Neural-network predictions for possibly hypothetical materials (not simulated directly)

At the ML-r2SCAN meta-GGA level, Ca2Cu2GeN in Immm shows a universal anisotropic index of 0.69.
At the ML-r2SCAN meta-GGA level, In3Co3SiGe6Pt in P4/mmm shows a universal anisotropic index of 0.47.